Approximate values from a learned model for known or invented materials (not first-principles results).

| formula | symmetry | method | predicted electronic band gap [eV] |
|---|---|---|---|
| Ba$_{2}$Zn$_{3}$InPt$_{4}$ | #115 | ML-r²SCAN | 0.00 |
| CaGaBi | P3m1 | ML-r2SCAN+rVV10 | 0.00 |
| Ti$_{2}$ON$_{2}$ | #15 | ML-r²SCAN | 1.30 |
| Bi$_{8}$Se$_{9}$ | #166 | ML-r2SCAN+rVV10 | 0.00 |